Estimates, from a fitted model

# ML-estimated hardness [gigapascals]; ML-estimated bulk modulus B [GPa]; ML-estimated thermal expansion coefficient α [10⁻⁶/K]
Mo3O2 = 11.5, 260, 7.6
BPd = 9.8, 210, 10.6
AlCr2Mg2 = 2.95, 78, 15.4
MgMnReSiTi = 8.9, 140, 10.4
Ba5Ta4.25Mo0.75O14 = 10.4, 170, 9.2
Ag2Al5Er3O16Tl2 = 8.9, 160, 6.8
Sb2Se0.24S2.76 = 0.89, 28, 18.8
CuGeS4Y = 3.55, 55, 10.1
CeGa3 = 3.08, 80, 15.5
GaHf2Ir2 [P4_2/mnm] = 9.8, 190, 7.5
Mg0.3B0.7 [Fd-3m] = 17.7, 150, 6.7
Ge2H = 2.76, 26, 16.4
Sm0.5Ge2Mg2.5 [P4/mbm] = 4.25, 60, 16.6
AuGa9Mn10 = 5.3, 110, 16.8
HfRu2B2 = 13.8, 250, 6.6
Ti2S3 = 5.2, 90, 13.7
AlCu3Zn2 = 3.62, 120, 19.2
AuCr [P2_13] = 2.93, 140, 12.7
FeSiTe = 5.7, 100, 10.2
Ag2CuLi = 1.61, 80, 21.7
InNTi3 = 7.3, 160, 10.0
Tl4HgTe3 = 0.74, 25, 21.2
S11Ti9 = 5.0, 100, 12.8
Cd5K2Sn3 = 1.20, 31, 27.3